Sr2NiTeO6 (space group P2_1/c) by ML-hybrid DFT (HSE06) → ε∞ 3.8
TaOBr2 (space group C2) by ML-hybrid DFT (HSE06) → ε∞ 5.1
YMgCuP2 (space group P3m1) by ML-hybrid DFT (HSE06) → ε∞ 11
NaCaPaS4 (space group Imma) by ML-r2SCAN and r2SCAN+rVV10 → ε∞ 4.7